Calculated results with some random noise added

Compound; Symmetry; System; Method; Remark; Result
InGaZnO4; P2/m; Ta migration by the interstitial mechanism, ordered crystalline, charge +5; approximate r2SCAN; "The r2SCAN search in the smaller supercell gave a path whose top lies 0.4 eV above this path's highest saddle in that same cell; In r2SCAN a form with the displaced host atom further from the guest, or the host further rearranged, lies up to 1.2 eV below the lowest compact form"; migration barrier height along [0 1 0] 2.28 eV
zircon-type ZrSiO4; -; migration of the Co interstitial, singly positive, unpaired electrons: 2; approximate r2SCAN; By the program's test, r2SCAN's top is a crossing of two electronic states, and not a smooth saddle; migration barrier height along [0 0 1] 0.96 eV
GaP; F-43m; In migration by the vacancy mechanism, zinc-blende, on Ga's site, paired with a vacancy of Ga, charge -3; approximate HSE06; The r2SCAN search in 216 sites also met a path whose top is at only about 2.1 eV; 3D migration barrier 2.08 eV
hexagonal lanthanum oxide; -; migration of the Be interstitial, doubly positive; approximate r2SCAN; The lowest form's or the saddle's largest moves, in the smaller cell and then in HSE06, add up to over 0.8 Å, so HSE06's value is less sure; 2D migration barrier in the (0 0 1) plane 0.74 eV